Machine-learning estimates, not calculations

## Im-3m Nb(100) on Pnnm Zr2Se(100)
ML-predicted r2SCAN+rVV10 results
work of separation: 2.66 J/m²

## fcc Co(111)/hexagonal CaAgAs(10-10)
ML-predicted r2SCAN+rVV10 results
remark: this method failed a lab check: work of separation
work of separation: 2.42 J/m²

## Fm-3m TiN(100) on Fm-3m ScSe(100)
ML-predicted r2SCAN+rVV10 results
work of separation: 0.85 J/m²

## P42/mnm TiO2(110) on Pna21 ZnCl2(010)
ML-predicted r2SCAN+rVV10 results
work of separation: 0.71 J/m²

## cubic LuRh2(111)/orthorhombic CaAg(010)
ML-predicted r2SCAN+rVV10 results
work of separation: 2.7 J/m²

## orthorhombic PtO2(010)/trigonal Hf2N2S(0001)
ML-predicted r2SCAN+rVV10 results
work of separation: 2.34 J/m²

## orthorhombic NiGe(001)/tetragonal Sr2TiO4(001)
ML-predicted r2SCAN+rVV10 results
remark: this method failed a lab check: work of separation
work of separation: 0.96 J/m²

## P4/mmm CuAu(110) on Fm-3m TiC(100)
ML-predicted r2SCAN+rVV10 results
work of separation: 2.27 J/m²

## I4/mcm Hf2Si(101) on Pnma ZrPtGe(101)
ML-predicted r2SCAN+rVV10 results
work of separation: 3.55 J/m²

## hexagonal C(0001)/hexagonal PbI2(0001)
ML-predicted r2SCAN+rVV10 results
remark: this method failed a lab check: work of separation
work of separation: 0.21 J/m²

## α-V3S(110)/hexagonal TaB2(10-11)
ML-predicted r2SCAN+rVV10 results
work of separation: 3.3 J/m²

## cubic YIr2(100)/cubic Cu3VS4(100)
ML-predicted r2SCAN+rVV10 results
remark: this method failed a lab check: work of separation
work of separation: 2.3 J/m²

## fluorite-type NiSi2(111)/orthorhombic Cr3C2(001)
ML-predicted r2SCAN+rVV10 results
work of separation: 3.47 J/m²

## I4/mcm Ta2Ni(110) on Pnma IrGe(001)
ML-predicted r2SCAN+rVV10 results
work of separation: 4.82 J/m²

## tetragonal Ca4Sb2O(001)/tetragonal SrHCl(001)
ML-predicted r2SCAN+rVV10 results
work of separation: 0.23 J/m²

## cubic Yb(100)/orthorhombic CrB(111)
ML-predicted r2SCAN+rVV10 results
work of separation: 2.64 J/m²

## La(111) on HfO2(210) (polar orthorhombic hafnia structure)
ML-predicted r2SCAN+rVV10 results
remark: this method failed a lab check: a work of adhesion's change between two substrates
work of separation: 1.83 J/m²

## P31c Si3N4(10-10) on Pnma CaTiO3(001)
ML-predicted r2SCAN+rVV10 results
work of separation: 3.32 J/m²

## I4/mmm Ba4Sb2O(001) on P-4m2 Si3Ge(112) [diamond structure (110)]
ML-predicted r2SCAN+rVV10 results
work of separation: 1.01 J/m²

## F-43m LiAlGe(110) on R-3m NaRhO2(10-14)
ML-predicted r2SCAN+rVV10 results
work of separation: 2.05 J/m²

## hexagonal Na3P(10-10)/trigonal ZrS2(0001)
ML-predicted r2SCAN+rVV10 results
work of separation: 0.59 J/m²

## tetragonal Nb4N5(100)/hexagonal PrBr3(11-20)
ML-predicted r2SCAN+rVV10 results
remark: this method failed a lab check: work of separation
work of separation: 0.73 J/m²

## cubic ZrB12(100)/tetragonal SnO(001)
ML-predicted r2SCAN+rVV10 results
remark: this method failed a lab check: work of separation
work of separation: 1.27 J/m²

## P42/nmc Nb4O5(201) on Pm-3n V3Si(111)
ML-predicted r2SCAN+rVV10 results
work of separation: 3.28 J/m²

## trigonal Sb2Te(0001)/cubic VH2(110)
ML-predicted r2SCAN+rVV10 results
work of separation: 0.87 J/m²

## cubic CaF2(111)/orthorhombic Pb3O4(100)
ML-predicted r2SCAN+rVV10 results
work of separation: 0.54 J/m²

## P4/mbm YB4(110) on I-42m Cu2HgGeS4(001)
ML-predicted r2SCAN+rVV10 results
remark: this method failed a lab check: work of separation
work of separation: 1.94 J/m²

## Pm-3m TlCl(110) on Pnma SrH2(100)
ML-predicted r2SCAN+rVV10 results
work of separation: 0.69 J/m²

## AuCu3-type TmIn3(110)/cubic CdTe(100)
ML-predicted r2SCAN+rVV10 results
remark: this method failed a lab check: work of separation
work of separation: 1.11 J/m²

## fcc Co(100)/hexagonal K3P(0001)
ML-predicted r2SCAN+rVV10 results
remark: this method failed a lab check: work of separation
work of separation: 0.53 J/m²

## P63/mmc Re(10-11) on P63/mcm Y5Ge3(10-10)
ML-predicted r2SCAN+rVV10 results
work of separation: 3.93 J/m²

## tetragonal NbPd3(101)/tetragonal Sn(100)
ML-predicted r2SCAN+rVV10 results
work of separation: 2.94 J/m²